Estimates, from a fitted model

Columns: ML-estimated formation enthalpy [eV per atom]; ML-estimated Debye temperature [kelvins]; ML-estimated elastic modulus E [GPa]
Fe1 O6 Si2 Sr1: -3.0 508 130
Co1 Cu2 Ge1: -0.07 352 160
Bi1 Mo3: 0.19 288 210
Na1 O10 Re1 Sb4: -1.6 249 53
RbH2BrO: -1.4 178 18
Mo1.59Pt0.41: -0.09 357 280
Fe4 Mn2 Ti1: -0.14 447 210
H7C4BrN5: 0.10 250 14
FeS0.05BiO2.918: -1.5 295 100
Hf2 Nd2 S7: -2.1 288 100
As1 Cl4 H4 N1: -0.59 197 14
O5 Te1 Zr1: -2.2 513 210
Cl11 Na1 Pb1 Zr2: -1.9 171 21
Re0.24Mo0.76: -0.01 411 350
Pb3 Ti5: -0.27 224 100
LiH5SO6: -1.4 383 31
Sm2S0.3Se0.7O2: -3.5 341 140
Nb2 O12 Sc5: -3.6 590 220
B2 Ce1: -0.70 547 260
Cl7 Sn1 V1: -1.2 168 18
Sr3N2: -0.70 292 69
CuI2 (C2/m): -0.22 130 22
In9 Nb3 Pd6 Ta2: -0.35 258 150
Cl6 K2 Lu1 Na1: -2.4 212 27
Ba3 Br1 O10 Sb3: -2.4 325 100
Fe1 O3 Rb4: -1.4 195 29
Co2PHO5: -1.8 429 90
La1 P4: -0.79 317 75
Al1 C1 K1 O4: -2.5 425 59
Ca4 Eu1 Ho3 O10 (Cm): -3.6 427 160
Mo3Pb: 0.20 351 250
Na5 Te3: -1.0 201 29